These notes report only estimates from a machine-learned model of what the named methods would give, not calculations or measurements. Some random noise has been added.

Note on a complex of one Ti atom in an interstitial position and Si on the Ge sublattice at nearest-neighbour separation in germanium: neutral-state binding energy with ML-predicted HSE06 is 0.4 eV.
Note on interstitial Ru at the buried interface of amorphous Al2O3-covered Si(001) (remark: an idealized interface; a learned potential made the glass): interface segregation energy (referenced to the dopant inside the semiconductor, negative if the best interface site attracts it) with ML-predicted r2SCAN is -0.1 eV.
Using ML-predicted r2SCAN, we find that the segregation energy (dopant energy at the best interface site minus that inside the semiconductor) for one B atom in an interstitial position located at the Si(001)/amorphous Zr0.7La0.3O1.85 boundary (remark: an idealized interface; a learned potential made the glass) is -1.80 eV.
Based on ML-predicted HSE06, the interstitial binding energy (relative to the existing neutral cluster and a distant neutral interstitial, positive if bound) for the defect in silicon made by adding interstitial O to the vacancy-dopant cluster SnV is estimated at 1.6 eV.
ML-predicted HSE06 predicts the binding energy (energy released when two neutral defects form a neutral pair) for Ti on the Si sublattice in the first coordination shell of an extra Ti atom between lattice sites in silicon to be 1.84 eV.
For a system consisting of the Sc interstitial paired with Zn occupying one Si site at nearest-neighbour distance in SiGe, ordered as zinc blende (the real alloy is random), the ML-predicted HSE06 complex binding energy (sum of the two neutral formation energies minus that of the neutral pair) is 2.6 eV.
Estimated segregation energy (dopant energy at the best interface site minus that inside the semiconductor) for one Mg atom in place of a host Ge atom sitting between the amorphous Sc0.9Si0.1O1.55 film and the Ge(001) surface (remark: an idealized interface; a learned potential made the glass) (ML-predicted r2SCAN): -2.49 eV.
Checked the ML-predicted r2SCAN segregation energy (negative when the best interface site is more stable than a site inside the semiconductor) for a single Mo interstitial sitting between the Ti2Pd film and the Si(110) surface (remark: an idealized interface) and got -2.52 eV.
